compound & method & remark & electron Schottky barrier [eV] \\
\hline
Ge(001)–Nb$_3$Rh interface & ML-r2SCAN with HSE06 band edges & this method failed a lab check & 0.52 \\
V4As3 on β-Ga2O3(100) & ML-r2SCAN with HSE06 band edges & this method failed a lab check & 0.64 \\
Sc3CoC4 on AlN(000-1) & ML-r2SCAN with HSE06 band edges & this method failed a lab check & 1.72 \\
Ni3Sn4 on diamond(110) & ML-r2SCAN with HSE06 band edges & this method failed a lab check & 4.22 \\